a-W0.43Ni0.12Si0.45
functional: ML-r2SCAN
remark: a learned potential made the glass
ΔE_f: 0.02 eV per atom

CaSeO3 (space group Cc, No. 9)
functional: ML-r2SCAN
ε_inf: 3.05